Surrogate-model predictions

B4 ZnO, carbon replacing oxygen complexed with lanthanum replacing zinc (C_{O}–La_{Zn}) by ML-HSE → binding energy for (C_{O}-La_{Zn}) (q = +4) formed from C_{O} (q = +3) + La_{Zn} (q = +1) (positive means attraction) -0.52 eV
diamond cubic Si (#227), boron at a substitutional site complexed with chlorine at a substitutional site (B_{Si}–Cl_{Si}) by ML-HSE → binding energy for neutral defects (positive means attraction) 1.69 eV